None of the values below was calculated or measured; each is a machine-learned estimate of what the named method would yield. Some random noise has been added.

The ML-r²SCAN value of the bulk-to-interface segregation energy for the Cu interstitial at the interface that Ge(111) forms with HfC (remark: an idealized interface) is -2.36 eV.
ML-r²SCAN predicts the dopant segregation energy (best interface site relative to the semiconductor interior, negative if the interface is preferred) for one B atom in place of a host Ge atom at the interface of CaSi on Ge(110) (remark: an idealized interface) to be about 0.0 eV.
For Zn occupying one Si site at the interface of Cu3Se2 (relaxed from COD 9009856) on Si(110) (remark: an idealized interface), ML-r²SCAN gives the interfacial dopant segregation energy as -1.4 eV.
With ML-r²SCAN, the segregation energy per dopant atom for the Ti (hcp)/SiGe(001) interface with an interstitial Ta atom (remark: an idealized interface) is -3.3 eV.
With ML-r²SCAN, the segregation energy (energy change on moving the dopant from inside the semiconductor to its most stable interface site) for a single S interstitial at the interface that Si(111) forms with ZrMo2 (remark: an idealized interface) is -2.04 eV.
If you need the interface segregation energy (referenced to the dopant inside the semiconductor, negative if the best interface site attracts it) for the Au_i defect at the interface between Ti2N and Si(001) (remark: an idealized interface), ML-r²SCAN gives -2.6 eV.
